rhombohedral Cr₃Ga₂Ni₃(01-15) slab [R32] by ML-r2SCAN meta-GGA → electron work function 4.35 eV
rhombohedral PSeTeZr₄(01-12) slab [R-3m] by ML-r²SCAN+rVV10 → electron work function 3.66 eV
tetragonal Al₁₄Ge₉N₆Y₇(110) slab [P4mm] by ML-DFT (PBEsol) → electron work function 3.72 eV
Ca3In14SnAu3 [I4mm], (114) surface by ML-r2SCAN meta-GGA → electron work function 3.96 eV
monoclinic AuNb₆Zr(101) slab [Pm] by ML-r2SCAN meta-GGA → electron work function 3.85 eV
HfTaRh [P63/mmc], (10-12) surface by ML-r2SCAN meta-GGA → electron work function 4.05 eV
orthorhombic Ag₂Bi₉Pd₉Sr₄(010) slab [C222₁] by ML-r²SCAN+rVV10 → electron work function 3.99 eV
Ba9FeTe4Pt21Au32 [Imma], (112) surface by ML-r2SCAN meta-GGA → electron work function 4.16 eV